Machine-learning estimates, not calculations

We ran ML-r2SCAN+rVV10 on SrGa₄O₇(100) covered by TaIr₃(111) (remark: this method failed a lab check: work of separation) and found that its work of separation (WoS) is 2.5 J m-2.